A fitted model's guesses for known or invented materials

We ran ML-r2SCAN meta-GGA on BaZn(SO4)2 in P-3 and found that its hole mass (in the ab plane) is 3.01 m_e.

We ran ML-r2SCAN meta-GGA on HfCeAsO in P4/nmm, no. 129 and found that its elastic constant (C66) is 75.0 GPa.

We ran ML-r²SCAN+rVV10 on AlPtPd₂ in I4/mcm, no. 140 and found that its net moment is 0.000 μB/atom.

When TiScSr₂O₆ in P2₁/c, no. 14 is calculated with ML-r2SCAN meta-GGA (remark: probably metallic, and in good metals electrons carry most of the heat), the minimum lattice thermal conductivity is 1.52 W/(m K).

When K2S3 in Cmc21 is calculated with ML-r²SCAN+rVV10 and r²SCAN, the largest longitudinal e is 0.18 C/m².

We ran ML-r²SCAN+rVV10 on AuK₃Ba₂P₂ in P6₃/mmc, no. 194 and found that its cohesive energy is 2.96 eV/atom.

We ran ML-r²SCAN+U on BiCrO4 in Fddd and found that its formation energy with spin-orbit coupling is -1.57 eV/atom.

We ran ML-r²SCAN+U on HfTeO₄ in P-1, no. 2 (at T = 300 K) and found that its median free path (heat carriers) is 20.0 nm.